Estimates from a network trained on simulations for possibly hypothetical materials (not calculations).

## pentaniobium trisilicide (110) [I4/mcm] on top of cadmium selenide (110) [F$\bar{4}$3m]
ML-r2SCAN+rVV10 with HSE06 band edges results
remark: this method failed a lab check
electron barrier: -0.23 eV

## Fm-3m Au(100) on Aea2 Si2CN4(100)
ML-r2SCAN+rVV10 with HSE06 band edges results
remark: this method failed a lab check
electron barrier: 3.82 eV

## aluminum(110) [Fm$\bar{3}$m] on top of bismuth selenide (0001) [R$\bar{3}$m]
ML-r2SCAN+rVV10 with HSE06 band edges results
remark: this method failed a lab check
electron barrier: -0.89 eV

## Pm-3m RuAl(100) on P212121 As2O5(100)
ML-r2SCAN+rVV10 with HSE06 band edges results
remark: this method failed a lab check
electron barrier: 0.04 eV

## P63/mmc Tb(10-10) on P63/mmc SrAgP(10-12)
ML-r2SCAN+rVV10 with HSE06 band edges results
remark: this method failed a lab check; 4f levels left out
electron barrier: 0.58 eV

## Fm-3m TiN(100) on I41/a BaAu2O4(112)
ML-r2SCAN+rVV10 with HSE06 band edges results
remark: this method failed a lab check
electron barrier: 1.20 eV

## Fm-3m NbC(100) on Pmn21 Cu2CdSiSe4(010)
ML-r2SCAN+rVV10 with HSE06 band edges results
remark: this method failed a lab check
electron barrier: 0.28 eV

## tantalum monoboride (010) [Cmcm] on top of Ba$_{5}$Sb$_{4}$(201) [Cmce]
ML-r2SCAN+rVV10 with HSE06 band edges results
remark: this method failed a lab check
electron barrier: 0.14 eV